ML estimates for real and hypothetical materials (not calculations).

Calculations on sodium lithium tin selenide (Na3Li3Sn2Se7) (#88) with ML-HSE yield a predicted least direct gap of 2.57 eV. Calculations on tin yttrium sulfide (SnY2S4) (#10) with ML-HSE yield a predicted least direct gap of 2.09 eV. With ML-r2SCAN+rVV10, we obtain for barium tantalum arsenide (Ba2TaAs3) (#64) a predicted least direct gap of 0.49 eV. With ML-r2SCAN+U, we obtain for Fe3H9Se2O15 (#1) a predicted least direct gap of 2.45 eV. Calculations on silver mercury lanthanum selenide (AgHgLaSe3) (#20) with ML-HSE yield a predicted least direct gap of 1.42 eV. Calculations on Li8Fr3Ta2O6F9 (#107) with ML-r²SCAN yield a predicted least direct gap of 4.25 eV. With ML-HSE, we obtain for NaLiHo2Si4O12 (#5) (remark: 4f levels left out) a predicted least direct gap of 6.85 eV. With ML-r²SCAN, we obtain for Ca3BiO3F3 (#62) a predicted least direct gap of 4.14 eV. With ML-r²SCAN, we obtain for K3Al6S10Cl (#44) a predicted least direct gap of 4.00 eV. Calculations on Cu2BeO3 (Pmmn) with ML-HSE yield a predicted least direct gap of 3.50 eV. Calculations on CsNaLiAgTe2 (#156) with ML-HSE06+D3 yield a predicted least direct gap of 1.84 eV. Calculations on HgC4N2H4I2 (#12) with ML-HSE yield a predicted least direct gap of 2.62 eV.